## Al₀.₆₈₇₅In₀.₃₁₂₅As/AlSb₀.₆₈₇₅As₀.₃₁₂₅ heterostructure (substrate: GaSb(001))
ML-HSE06 with spin–orbit coupling results
remark: this method failed a lab check
conduction band offset (AlAs₀.₃₁₂₅Sb₀.₆₈₇₅ relative to In₀.₃₁₂₅Al₀.₆₈₇₅As): 0.36 eV

## Ga₀.₇₅In₀.₂₅Sb/Al₀.₄₃₇₅Ga₀.₅₆₂₅As₀.₅Sb₀.₅ heterostructure (substrate: InP(001))
ML-HSE06 with spin–orbit coupling results
remark: this method failed a lab check
conduction band offset (Al₀.₄₃₇₅Ga₀.₅₆₂₅As₀.₅Sb₀.₅ relative to In₀.₂₅Ga₀.₇₅Sb): 0.18 eV

## InP₀.₆₂₅As₀.₃₇₅/AlSb₀.₅₆₂₅As₀.₄₃₇₅ heterostructure (substrate: InP(001))
ML-HSE06 with spin–orbit coupling results
remark: this method failed a lab check
conduction band offset (AlAs₀.₄₃₇₅Sb₀.₅₆₂₅ relative to InAs₀.₃₇₅P₀.₆₂₅): 0.80 eV

## GaAs/In₀.₂₅Ga₀.₇₅As₀.₆₈₇₅P₀.₃₁₂₅ heterostructure (substrate: GaAs(001))
ML-HSE06 with spin–orbit coupling results
remark: this method failed a lab check
conduction band offset (In₀.₂₅Ga₀.₇₅As₀.₆₈₇₅P₀.₃₁₂₅ relative to GaAs): -0.06 eV

## In₀.₅₆₂₅Ga₀.₄₃₇₅As₀.₆₂₅P₀.₃₇₅/Ga₀.₆₂₅In₀.₃₇₅P heterostructure (substrate: GaAs(001))
ML-HSE06 with spin–orbit coupling results
remark: this method failed a lab check
conduction band offset (In₀.₃₇₅Ga₀.₆₂₅P relative to In₀.₅₆₂₅Ga₀.₄₃₇₅As₀.₆₂₅P₀.₃₇₅): 0.44 eV

## Al0.125Ga0.875As/In0.875Ga0.125As on GaAs(001)
ML-HSE06 with spin–orbit coupling results
remark: this method failed a lab check
conduction band offset (In₀.₈₇₅Ga₀.₁₂₅As relative to Al₀.₁₂₅Ga₀.₈₇₅As): -0.66 eV

## AlSb₀.₂₅As₀.₇₅/Ga₀.₅Al₀.₅As heterostructure (substrate: GaSb(110))
ML-HSE06 with spin–orbit coupling results
remark: this method failed a lab check
conduction band offset (Al₀.₅Ga₀.₅As relative to AlAs₀.₇₅Sb₀.₂₅): -0.45 eV

## ZnTe₀.₃₁₂₅Se₀.₆₈₇₅/Zn₀.₆₂₅Cd₀.₃₁₂₅Mg₀.₀₆₂₅Se heterostructure (substrate: In₀.₂₅Ga₀.₇₅As(001))
ML-HSE06 with spin–orbit coupling results
remark: this method failed a lab check
conduction band offset (Zn₀.₆₂₅Cd₀.₃₁₂₅Mg₀.₀₆₂₅Se relative to ZnSe₀.₆₈₇₅Te₀.₃₁₂₅): -0.40 eV

## Al₀.₁₂₅In₀.₈₇₅As/In₀.₀₆₂₅Al₀.₆₈₇₅Ga₀.₂₅Sb heterostructure (substrate: In₀.₈₇₅Al₀.₁₂₅As(001))
ML-HSE06 with spin–orbit coupling results
remark: this method failed a lab check
conduction band offset (In₀.₀₆₂₅Al₀.₆₈₇₅Ga₀.₂₅Sb relative to In₀.₈₇₅Al₀.₁₂₅As): 1.13 eV

## GaP₀.₆₈₇₅As₀.₃₁₂₅/In₀.₁₈₇₅Al₀.₁₈₇₅Ga₀.₆₂₅As heterostructure (substrate: In₀.₃₇₅Ga₀.₆₂₅As(001))
ML-HSE06 with spin–orbit coupling results
remark: this method failed a lab check
conduction band offset (In₀.₁₈₇₅Al₀.₁₈₇₅Ga₀.₆₂₅As relative to GaAs₀.₃₁₂₅P₀.₆₈₇₅): -0.13 eV

## In₀.₂₅Al₀.₄₃₇₅Ga₀.₃₁₂₅N/ZnO heterostructure (substrate: ZnO(0001))
ML-HSE06 with spin–orbit coupling results
remark: this method failed a lab check
conduction band offset (ZnO relative to In₀.₂₅Al₀.₄₃₇₅Ga₀.₃₁₂₅N): -0.20 eV

## Al₀.₂₅Ga₀.₇₅As₀.₃₇₅P₀.₆₂₅/Ga₀.₆₈₇₅In₀.₃₁₂₅As heterostructure (substrate: In₀.₅Ga₀.₅P(001))
ML-HSE06 with spin–orbit coupling results
remark: this method failed a lab check
conduction band offset (In₀.₃₁₂₅Ga₀.₆₈₇₅As relative to Al₀.₂₅Ga₀.₇₅As₀.₃₇₅P₀.₆₂₅): -0.46 eV

## In0.125Al0.1875Ga0.6875Sb/InAs on InP(001)
ML-HSE06 with spin–orbit coupling results
remark: this method failed a lab check
conduction band offset (InAs relative to In₀.₁₂₅Al₀.₁₈₇₅Ga₀.₆₈₇₅Sb): -1.03 eV

## In0.5Ga0.5P/In0.5Al0.4375Ga0.0625P on GaAs(001)
ML-HSE06 with spin–orbit coupling results
remark: this method failed a lab check
conduction band offset (In₀.₅Al₀.₄₃₇₅Ga₀.₀₆₂₅P relative to In₀.₅Ga₀.₅P): 0.01 eV

## AlN/In₀.₀₆₂₅Al₀.₈₁₂₅Ga₀.₁₂₅N heterostructure (substrate: Cd₀.₁₈₇₅Zn₀.₈₁₂₅O(0001))
ML-HSE06 with spin–orbit coupling results
remark: this method failed a lab check
conduction band offset (In₀.₀₆₂₅Al₀.₈₁₂₅Ga₀.₁₂₅N relative to AlN): -0.51 eV

## In0.6875Al0.3125Sb0.375P0.625/InP on InP(001)
ML-HSE06 with spin–orbit coupling results
remark: this method failed a lab check
conduction band offset (InP relative to In₀.₆₈₇₅Al₀.₃₁₂₅Sb₀.₃₇₅P₀.₆₂₅): -0.42 eV

## Hg₀.₀₆₂₅Zn₀.₀₆₂₅Mg₀.₈₇₅Te/Cd₀.₄₃₇₅Hg₀.₅₆₂₅Te heterostructure (substrate: Zn₀.₁₂₅Cd₀.₈₇₅Te(001))
ML-HSE06 with spin–orbit coupling results
remark: this method failed a lab check
conduction band offset (Hg₀.₅₆₂₅Cd₀.₄₃₇₅Te relative to Hg₀.₀₆₂₅Zn₀.₀₆₂₅Mg₀.₈₇₅Te): -1.41 eV

## Si0.25Ge0.75/GaAs on Si0.5Ge0.5(001)
ML-HSE06 with spin–orbit coupling results
remark: this method failed a lab check
conduction band offset (GaAs relative to Si₀.₂₅Ge₀.₇₅): 0.01 eV

## In0.5625Ga0.4375As/In0.1875Al0.8125As0.1875Sb0.8125 on GaSb(001)
ML-HSE06 with spin–orbit coupling results
remark: this method failed a lab check
conduction band offset (In₀.₁₈₇₅Al₀.₈₁₂₅As₀.₁₈₇₅Sb₀.₈₁₂₅ relative to In₀.₅₆₂₅Ga₀.₄₃₇₅As): 1.32 eV

## GaP₀.₈₇₅As₀.₁₂₅/GaSb₀.₁₈₇₅As₀.₈₁₂₅ heterostructure (substrate: Al₀.₆₂₅Ga₀.₃₇₅Sb(001))
ML-HSE06 with spin–orbit coupling results
remark: this method failed a lab check
conduction band offset (GaAs₀.₈₁₂₅Sb₀.₁₈₇₅ relative to GaAs₀.₁₂₅P₀.₈₇₅): -0.05 eV

## Ga₀.₆₈₇₅In₀.₃₁₂₅P/AlP₀.₆₂₅As₀.₃₇₅ heterostructure (substrate: Si₀.₁₂₅Ge₀.₈₇₅(001))
ML-HSE06 with spin–orbit coupling results
remark: this method failed a lab check
conduction band offset (AlAs₀.₃₇₅P₀.₆₂₅ relative to In₀.₃₁₂₅Ga₀.₆₈₇₅P): -0.42 eV

## InP/In₀.₀₆₂₅Al₀.₈₇₅Ga₀.₀₆₂₅As heterostructure (substrate: AlAs₀.₃₇₅Sb₀.₆₂₅(110))
ML-HSE06 with spin–orbit coupling results
remark: this method failed a lab check
conduction band offset (In₀.₀₆₂₅Al₀.₈₇₅Ga₀.₀₆₂₅As relative to InP): 0.49 eV

## In0.5Al0.1875Ga0.3125As/In0.4375Al0.5625As on In0.25Al0.75Sb(110)
ML-HSE06 with spin–orbit coupling results
remark: this method failed a lab check
conduction band offset (In₀.₄₃₇₅Al₀.₅₆₂₅As relative to In₀.₅Al₀.₁₈₇₅Ga₀.₃₁₂₅As): 0.40 eV

## Si0.65625Ge0.34375/Si0.9375Ge0.0625 on Si(110)
ML-HSE06 with spin–orbit coupling results
remark: this method failed a lab check
conduction band offset (Si₀.₉₃₇₅Ge₀.₀₆₂₅ relative to Si₀.₆₅₆₂₅Ge₀.₃₄₃₇₅): -0.06 eV